Properties predicted by machine learning for real and hypothetical materials (not first-principles results):

amorphous Bi43As23Se34; ML-r2SCAN+rVV10 (remark: a learned potential made the glass); E-modulus 27.1 GPa
melt-quenched amorphous Si0.57B0.26P0.17O1.955; ML-r2SCAN+rVV10 (remark: a learned potential made the glass); E-modulus 50.6 GPa
melt-quenched amorphous Ta0.55Zr0.35Nb0.1O2.325; ML-r2SCAN+rVV10 (remark: a learned potential made the glass); E-modulus 102 GPa
melt-quenched amorphous B0.43Al0.29Ca0.28O1.36; ML-r2SCAN+rVV10 (remark: a learned potential made the glass); E-modulus 70 GPa
melt-quenched amorphous Mg0.43Al0.36P0.21O1.495; ML-r2SCAN+rVV10 (remark: a learned potential made the glass); E-modulus 108 GPa
amorphous Ta59Si41 oxide; ML-r2SCAN+rVV10 (remark: a learned potential made the glass); E-modulus 77 GPa
melt-quenched amorphous As20In29S51; ML-r2SCAN+rVV10 (remark: a learned potential made the glass); E-modulus 35.2 GPa
melt-quenched amorphous C19N11O6Si64 (2.610 g/cm3); ML-r2SCAN+rVV10 (remark: a learned potential made the glass); E-modulus 174 GPa
melt-quenched amorphous Si0.85B0.15OxNy (N/(N+O) = 0.09); ML-r2SCAN+rVV10 (remark: a learned potential made the glass); E-modulus 69 GPa
melt-quenched amorphous Ga56Se30Ti14; ML-r2SCAN+rVV10 (remark: a learned potential made the glass); E-modulus 64 GPa
melt-quenched amorphous Zr0.74Te0.26O2; ML-r2SCAN+rVV10 (remark: a learned potential made the glass); E-modulus 99 GPa
melt-quenched amorphous Te0.66Ta0.25Zn0.09O2.035; ML-r2SCAN+rVV10 (remark: a learned potential made the glass); E-modulus 57 GPa
amorphous Si36Se64; ML-r2SCAN+rVV10 (remark: a learned potential made the glass); E-modulus 14.4 GPa
melt-quenched amorphous Hf0.45Si0.33Zr0.22OxNy (N/(N+O) = 0.33); ML-r2SCAN+rVV10 (remark: a learned potential made the glass); E-modulus 141 GPa
melt-quenched amorphous As60Ge16Se24; ML-r2SCAN+rVV10 (remark: a learned potential made the glass); E-modulus 26.8 GPa
amorphous Hf44La43Al13 oxide; ML-r2SCAN+rVV10 (remark: a learned potential made the glass); E-modulus 107 GPa